Estimated by a model fitted to DFT

TmMg (110) (Pm$\bar{3}$m)/SiO$_{2}$ (110) (I$\bar{4}$2d) junction by ML-predicted r2SCAN+rVV10 (remark: this method failed a lab check: work of separation) => work of separation W$_{sep}$ 2.81 J m-2
TaNi$_{3}$ (010) (Pmmn)/Pd (100) (Fm$\bar{3}$m) junction by ML-predicted r2SCAN+rVV10 => work of separation W$_{sep}$ 4.68 J m-2